None of the values below was calculated or measured; each is a machine-learned estimate of what the named method would yield. Some random noise has been added.

In ML-predicted r2SCAN, the relaxed separation work (lower of the values for leaving the impurity on the film or on the substrate) associated with an overlayer of Zn(0001) on CrB-type NbB(111) with a sheet density of 7.3e14 C atoms per cm² at the buried interface (remark: not checked against measurements) is 1.3 J/m2.
ML-predicted r2SCAN predicts the interfacial segregation energy for P on a host lattice site at the interface between Zr3Cu4Si2 and Si(110) (remark: an idealized interface) to be -1.1 eV.
Result for a pair of adjacent defects in Hf0.5Zr0.5O2 in hafnia's polar orthorhombic form, with Hf and Zr in alternate (001) planes comprising the Br-on-O substitution and Hf at an interstitial site, ML-predicted HSE06 level, binding energy (energy released when two neutral defects form a neutral pair): about -0.73 eV.
ML-predicted HSE06 predicts the binding energy of the added interstitial for an interstitial O atom bound to a vacant site bordered by two In in substitutional positions in germanium (remark: all defects neutral) to be about 2.3 eV.
